Estimated by a model fitted to DFT

orthorhombic lanthanum lutetium oxide (100)/cubic zinc selenide (110) interface by ML-r²SCAN+rVV10 -> W_sep 1.18 J m-2
pyrochlore bismuth ruthenate (111)/zircon terbium vanadate (100) interface by ML-r²SCAN+rVV10 (remark: this method failed a lab check: work of separation) -> W_sep 1.21 J m-2